Formula & Symmetry & Method & Interband ε2 (5 eV) \\
\hline
AsSnTe2Y4 & P2/m, no. 10 & ML-r²SCAN & 9.1 \\
Al7Au2La3 & R-3m, no. 166 & ML-r²SCAN & 7.60 \\
BiGeTa6 & I4/mmm, no. 139 & ML-r²SCAN & 14.2 \\
AgCaCuY & F-43m, no. 216 & ML-r²SCAN & 5.40 \\
Hf2ZnZr & P4mm, no. 99 & ML-r²SCAN & 8.05 \\
Y4Ir2Pd & R-3m & ML-r²SCAN & 10.2 \\
Ga2Mg7Zn2 & C2/m, no. 12 & ML-r²SCAN & 1.28 \\
Ba3Pt2Si4 & C2/m, no. 12 & ML-r2SCAN+rVV10 & 6.82 \\
CGe2V6 & C2/m, no. 12 & ML-r²SCAN & 10.4 \\
Ta2V2SiSe4 & Amm2 & ML-r2SCAN+rVV10 & 10.0 \\
Au12Ca3GeMg4Pt6Zn6 & P1, no. 1 & ML-r²SCAN & 5.20 \\
S3Sc4Sn & P6_3/mmc, no. 194 & ML-r²SCAN & 6.44 \\
As4CuNi2Sr2Zn & Im-3m, no. 229 & ML-r²SCAN & 8.02 \\
Ga8Mg3Pd3 & I4/mmm, no. 139 & ML-r²SCAN & 5.18 \\
La2Pd3GeZn4 & P-4m2 & ML-r²SCAN & 6.39 \\
Al6RuZr2 & P-3m1, no. 164 & ML-r²SCAN & 11.5 \\
RhRu2V3 & P4/mmm, no. 123 & ML-r²SCAN & 11.8 \\
GaMoPd4 & P2/m, no. 10 & ML-r²SCAN & 6.94 \\
GeNb2Ti3 & R-3m, no. 166 & ML-r²SCAN & 10.6 \\
Ir2La5Mn3Pd4Rh & Cmcm, no. 63 & ML-r²SCAN & 7.97 \\
CoGe3Pt17Sn9Y6 & P-4m2, no. 115 & ML-r²SCAN & 8.37 \\
NiPt3Y4 & Pmm2, no. 25 & ML-r²SCAN & 7.13 \\
Hf3Ti4Sn4 & P63mc & ML-r²SCAN & 10.6 \\
Ag6AuPt2 & C2/m, no. 12 & ML-r²SCAN & 4.46 \\
DyPt2In & Fm-3m & ML-r²SCAN & 9.1 \\
AlSr5Zn4 & P4/mmm, no. 123 & ML-r²SCAN & 3.18 \\
TiHgGa2 & Cmcm & ML-r²SCAN & 10.5 \\
Ga2Ir6PdZn12 & I4/mmm, no. 139 & ML-r²SCAN & 9.4 \\
AlInLaNi & Pmmm, no. 47 & ML-r²SCAN & 8.25 \\
Ge3InN8V4 & C2/m, no. 12 & ML-r²SCAN & 8.8 \\
GeSe3Si & P-31m, no. 162 & ML-r2SCAN+rVV10 & 11.4 \\
InSi2Sr & Pnma, no. 62 & ML-r²SCAN & 6.90 \\